Machine-learning estimates (not simulated directly)

ML-r²SCAN run on Ru5ScY2B2 [P4/mbm, tetragonal] finished: FM stabilisation energy against the most favourable competing order = 1 meV per magnetic atom
ML-r2SCAN+rVV10 run on C12H14CoV4O5P2 [P-1, triclinic] finished: E-modulus = 24.5 GPa
ML-r²SCAN run on Pd9Ta2Mg [I4/mmm, tetragonal] finished: maximum plasma frequency = 3.71 eV
ML-r²SCAN run on GePtPdGa [P4mm] finished: ρλ = 12.1 ×10⁻¹⁶ Ω m²
ML-r2SCAN+U shifted to the HSE06 gap run on SrCuCr2O8 [F222] finished: threshold energy for direct absorption of 10 per micrometer = 3.68 eV
ML-r²SCAN run on SnHo7Y7S22 [Pnma, orthorhombic] finished: zero-point energy correction = 34.2 meV atom⁻¹
ML-r²SCAN run on In2Ag2SiS6 [Cc, monoclinic] finished: max. longitudinal piezo coefficient d = 8.6 pC/N
ML-r²SCAN run on Mn5Nb2Ti3 [Cmcm, orthorhombic] finished: R at λ = 650 nm = 55.3 %
ML-r²SCAN run on In4Rh2Pd3 [C2/m, monoclinic] finished: absorptive part of the interband relative permittivity at 1.25 eV = 21.2
ML-r²SCAN run on Rh3Tl5Nb6Mg9O34 [Cm, monoclinic], at a temperature of 300 K finished: isochoric volumetric heat capacity = 2.59 MJ/(m³ K)
ML-r2SCAN and r2SCAN+rVV10 run on AgYSi2Se6 [P-31c, trigonal] finished: electronic part of the polarisability (αel) = 38.5 Å³ per formula unit
ML-r²SCAN run on Pd3NiMn12 [Pmmm, orthorhombic] finished: R at λ = 633 nm = 54.1 %
ML-r2SCAN+rVV10 run on Bi2Zr4Sr4SbO [Cm, monoclinic] finished: daylight transmittance of a 10 nm film = 38.0 %
ML-r²SCAN run on Zn3Au5Y4 [P21, monoclinic] finished: cohesive energy per atom = 3.90 eV/atom
ML-r2SCAN+U run on CoFeSr2Ba2N2O12 [Fm-3m, cubic], at a temperature of 300 K finished: heat-capacity-weighted anharmonic phonon linewidth as a percentage of frequency = 3.72
ML-r²SCAN run on Ta3NiW2 [P63/mmc] finished: elastic constant C44 = 87.3 GPa
ML-r²SCAN run on V2TcFe [P21/m] finished: volume = 13.0 Å3/atom
ML-r²SCAN run on Co13In3 [P-1] finished: longitudinal sound velocity = 5.06 km s⁻¹
ML-r2SCAN+U run on MgMnZnP2O8F2 [P-1, triclinic], at a temperature of 300 K finished: four-phonon percentage of the total scattering rate of heat-carrying phonons = 10.2
ML-r²SCAN run on NiFe3Al12Mn9Y4 [Cmm2, orthorhombic] (remark: probably metallic, and in good metals electrons carry most of the heat) finished: theoretical minimum κL = 1.18 W/m·K
ML-r²SCAN run on OsFe2YB2 [R-3m, rhombohedral] finished: energy of the lowest-lying plasmon = 18.5 eV
ML-r2SCAN shifted to the HSE06 gap run on CsCoMgH6 [P312] finished: predicted blueshift of the absorption onset from the bandgap = 0.317 eV
ML-HSE06 run on Li16Rb7CsSb7PS32 [P-1, triclinic] finished: predicted smallest valence-to-conduction band separation at the same k-point = 3.05 eV
ML-r²SCAN run on La3In5O12 [Pmn21] finished: zero-point energy correction = 54.7 meV atom⁻¹